Machine-learning estimates, not calculations

When Sc on Ti's site next to W on Ti's site in rutile TiO2 is calculated with ML-estimated HSE06 (remark: shallow levels aren't counted), the 0/-1 charge-state transition energy above the VBM is 3.16 eV.

We ran surrogate HSE06 on N on O's site next to Sn on Y's site in cubic Y2O3 (space group Ia-3) (remark: shallow levels aren't counted) and found that its +3/+1 level relative to the VBM is 1.6 eV.